ML estimates.

| crystal | theory | remark | formation energy [eV per atom] |
|---|---|---|---|
| amorphous Al32.8B4.4Y2.8O60 | ML-r²SCAN+rVV10 | a learned potential made the glass | -3.20 |
| amorphous cobalt-zirconium-niobium-boron (70 at.% Co, 4 at.% Zr, 3 at.% Nb and 23 at.% B) | ML-r2SCAN | a learned potential made the glass | -0.04 |
| amorphous Si78B17C5 at 2.336 g/cm³ | ML-r²SCAN+rVV10 | a learned potential made the glass | 0.32 |
| amorphous La24Zr17.4O34N24.6 | ML-r²SCAN+rVV10 | a learned potential made the glass | -2.78 |